Rough figures, taken from calculations and perturbed at random.

For the electron barrier height shift of Sb substituting for Ge in plane 3 of the Si₀.₅Ge₀.₅/amorphous Ni₀.₅₀(Si,Ge)0.50 interface (site 4, coordinated by 4 Si, sample 2), approximate r²SCAN (VASP, relaxed) yields about -0.49 eV.
If you need the electron barrier height shift for C at film void site 3 (neighbors Ti ×1, Si ×3) in a-Ti₀.₅₀Si₀.₅₀/Si contact stack sample #1, approximate r²SCAN (Ansatz, unrelaxed, k points: 2) gives about -0.02 eV.
Estimated electron barrier height shift for substitutional In on Si site 4 of plane 3, with 4 Si nearest neighbors, in sample 2 of an amorphous Ti₀.₃₃Si₀.₆₇ contact to Si (approximate HSE06 + SOC): about 0.4 eV.
For the Ga-doped a-Ti₀.₃₃(Si,Ge)0.67/Si₀.₅Ge₀.₅ contact (sample 4, dopant on Ge site 4 in plane 2, next to 1 Ti, 3 Ge and 1 Si), the approximate r²SCAN (VASP, relaxed) electron barrier height shift is 0.2 eV.
Approximate r²SCAN (VASP, relaxed, k points: 3) predicts the electron barrier height shift for the aluminum dopant replacing silicon at site 3 of atomic plane 4 (coordinated by 4 Si) at the interface between silicon and amorphous Ti₀.₅₀Si₀.₅₀, wide sample 3 to be 0.2 eV.
